Rough figures, taken from calculations and perturbed at random

{"formula": "monoclinic HfO2", "sg": "P21/c", "case": "one N atom in place of a host O atom adjacent to an interstitial F atom", "xc": "approximate HSE06", "remark": "N_O–F_i(+2) can rearrange into a lower defect; the host may rearrange around N_O–F_i(+2); N_O–F_i(0) can rearrange into a lower defect; N_O–F_i can rearrange into a lower defect", "transition level above valence band (+2/0) [eV]": 1.61}
{"formula": "Al2O3", "case": "interstitially diffusing H carrying total charge +1, θ-phase", "xc": "approximate HSE06", "kinetic barrier to long-range diffusion (along [0 1 0]) [eV]": 0.49}
{"formula": "3C-SiC", "case": "B occupying one C site immediately neighbouring a single H interstitial", "xc": "approximate HSE06", "binding energy (positive if they attract) (B_C(0) + H_i(+1) → B_C–H_i(+1)) [eV]": 0.83}